Surrogate-model predictions for materials that may not exist (not first-principles results).

We ran ML-r²SCAN+rVV10 with HSE06 band edges on cubic germanium(100) covered by tetragonal AlGaAs2(001) [zincblende (100)], fit 4 and found that its ΔEv (film relative to the substrate) is -0.9 eV.